Estimated by a model fitted to DFT

Task: estimate the ML-predicted HSE06 result for a Be atom occupying a Hf site paired with F in place of one O atom in polar orthorhombic HfO2.
Answer: complex binding energy with E_F at the host's own trapped hole's level 0.53 eV